Au₂Se₃O₁₀ [Cmc2₁, no. 36], Co substituting for Au
functional: ML-DD-RSH-CAM
remark: further charges may be stable
(0/−) acceptor level above the valence band: 2.40 eV

TaTiSbO₆ [Pna2₁, no. 33], Co substituting for Ti
functional: ML-HSE06
remark: further charges may be stable
(0/−) acceptor level above the valence band: 0.30 eV

Mg₂Ge [Fm3̄m, no. 225], Al substituting for Ge
functional: ML-r²SCAN with HSE06 band edges
remark: further charges may be stable
(0/−) acceptor level above the valence band: 0.07 eV

SnO₂ [P4₂/mnm, no. 136], In substituting for Sn
functional: ML-HSE06
remark: further charges may be stable
(0/−) acceptor level above the valence band: 0.51 eV

TaLuO₄ [I4₁/a, no. 88], W substituting for Ta
functional: ML-DD-RSH-CAM
remark: further charges may be stable
(0/−) acceptor level above the valence band: 5.24 eV

Sc₂Y₂SiO₈ [P2₁/c, no. 14], native Si interstitial
functional: ML-r²SCAN with HSE06 band edges
remark: further charges may be stable
(0/−) acceptor level above the valence band: 4.81 eV

InBa₂SbO₆ [Fm3̄m, no. 225], C substituting for Sb
functional: ML-HSE06
remark: further charges may be stable
(0/−) acceptor level above the valence band: 1.28 eV

BaSr2MgSi2O8 [P-3m1], Pt on Mg's site
functional: ML-r²SCAN with HSE06 band edges
remark: further charges may be stable
(0/−) acceptor level above the valence band: 5.21 eV

AlMg₂AgTe₄ [I4̄2m, no. 121], La substituting for Mg
functional: ML-r²SCAN+rVV10 with HSE06 band edges
remark: further charges may be stable
(0/−) acceptor level above the valence band: 2.37 eV

SrGe₂P₂ [P4₂mc, no. 105], La substituting for P
functional: ML-r²SCAN with HSE06 band edges
remark: further charges may be stable
(0/−) acceptor level above the valence band: 0.79 eV

Ba₂Se₃ [I4₁md, no. 109], Cl substituting for Se
functional: ML-r²SCAN+rVV10 with HSE06 band edges
remark: further charges may be stable
(0/−) acceptor level above the valence band: 1.01 eV

NaSbS₂ [C2/c, no. 15], Ir substituting for Sb
functional: ML-HSE06
remark: further charges may be stable
(0/−) acceptor level above the valence band: 0.66 eV

LaSbO₄ [P2₁/c, no. 14], Mn substituting for Sb
functional: ML-DD-RSH-CAM
remark: further charges may be stable
(0/−) acceptor level above the valence band: 1.71 eV

V₂Zn₂O₇ [C2/c, no. 15], N substituting for O
functional: ML-HSE06
remark: further charges may be stable
(0/−) acceptor level above the valence band: 1.87 eV

MgAg₂GeTe₄ [I4̄2m, no. 121], Ge antisite on the Mg site
functional: ML-HSE06
remark: further charges may be stable
(0/−) acceptor level above the valence band: 0.94 eV

Na3Er2InSe6 [C2/m], Mn on In's site
functional: ML-HSE06
remark: further charges may be stable; 4f levels left out
(0/−) acceptor level above the valence band: 0.60 eV